Machine-learning estimates, not calculations

Calculations on TbMg(110) [Pm3̄m]/ScN(100) [Fm3̄m] with ML-predicted r²SCAN+rVV10 (remark: this method failed a lab check: work of separation) yield a work of interfacial separation of 1.6 J/m².
With ML-predicted r²SCAN+rVV10, we obtain for Im-3m Ta(110) on Imm2 Cu2GeTe3(121) a work of interfacial separation of 2.79 J/m².
With ML-predicted r²SCAN+rVV10, we obtain for MoSe₂(0001) [P6₃/mmc]/Ho₂O₂Se(0001) [P3̄m1] a work of interfacial separation of 0.36 J/m².
Calculations on Sb(0001)/VSi₂(0001) (C40 structure) with ML-predicted r²SCAN+rVV10 (remark: this method has passed no lab check, and failed one on pairs that react) yield a work of separation (WoS) of 1.25 J/m².
Calculations on P63/mmc Ti2AlN(0001) on Pnma CoB(001) with ML-predicted r²SCAN+rVV10 yield a work of interfacial separation of 6.42 J/m².
With ML-predicted r²SCAN+rVV10, we obtain for SmRh(100) [Pm3̄m]/Sc₃InN(110) [Pm3̄m] a work of interfacial separation of 3.16 J/m².
With ML-predicted r²SCAN+rVV10, we obtain for Ga(010) on Ti-ended Ti2AlC(0001) (211 MAX structure) (remark: this method has passed no lab check, and failed one on pairs that react) a work of separation (WoS) of 3.79 J/m².
With ML-predicted r²SCAN+rVV10, we obtain for Ru(0001) on Nb-ended NbB2(0001) (aluminium diboride structure) (remark: this method has passed no lab check, and failed one on pairs that react) a work of separation (WoS) of 6.07 J/m².